# Surrogate-model predictions for possibly hypothetical materials

We ran ML-r²SCAN+U on FrTiVF₆ in Imma, #74 and found that its electron effective mass m* is 5 m₀.
We ran ML-r²SCAN on the HfN/AlGaN₂ (0001) interface and found that its interfacial energy σ is 0.1 J m⁻².
When bilayer FeI₂ is calculated with ML-r²SCAN+rVV10 (remark: this method failed a lab check), the work of adhesion is 0.22 J m⁻².
We ran ML-r²SCAN on LaNi₄ZnGa₂ in R-3m, #166 and found that its estimated band gap E_g is 0.0 eV.